Surrogate-model predictions

lead titanate (210) (P4mm)/lead selenide (110) (Fm-3m) stack by estimated r2SCAN+rVV10 → ideal work of separation 0.84 J m⁻²
Co2MnGa(100) (Fm-3m)/Ti3AlN(100) (Pm-3m) stack by estimated r2SCAN+rVV10 → ideal work of separation 5.27 J m⁻²